Estimated by a model fitted to DFT

| Crystal | Space group | System | Theory | Remark | Result |
|---|---|---|---|---|---|
| o-HfO2 | Pca21 | Lu_Hf-W_Hf complex | ML-HSE06 | shallow levels aren't counted | transition level above valence band (-4/-5) 5.52 eV |
| monoclinic Ga2O3 | - | nearest-neighbor pair of a Ga_i interstitial and a cadmium atom occupying a gallium site | ML-HSE06 | shallow levels aren't counted | E(+2/0) − E_VBM 4.1 eV |